Surrogate-model predictions

Pm-3m SrMg(100) on Fm-3m TiC(100) by ML-r²SCAN+rVV10 => work of separation per unit area 1.87 J m-2
Ag (111) coating on TaSi₂ (101̄1) by ML-r²SCAN+rVV10 (remark: this method has passed no lab check, and failed one on pairs that react) => interface separation energy 2.29 J m-2
hexagonal Zr (101̄0) deposited on cubic CoSi (100) by ML-r²SCAN+rVV10 => work of separation per unit area 4.11 J m-2
cubic V₃Sn (100) deposited on tetragonal Co₂B (110) by ML-r²SCAN+rVV10 => work of separation per unit area 4.96 J m-2
Cmcm YSi(001) on P6/mmm YGa2(10-11) by ML-r²SCAN+rVV10 => work of separation per unit area 2.51 J m-2
hexagonal C (0001) deposited on orthorhombic Cu₃Ge (001) by ML-r²SCAN+rVV10 => work of separation per unit area 0.45 J m-2
D0a TaNi₃ (010) deposited on hexagonal Mn₅Ge₃ (101̄0) by ML-r²SCAN+rVV10 => work of separation per unit area 3.83 J m-2
Cu (111) coating on rutile-structured GeO₂ (101) by ML-r²SCAN+rVV10 (remark: this method failed a lab check: a work of adhesion's change between two substrates) => interface separation energy 1.59 J m-2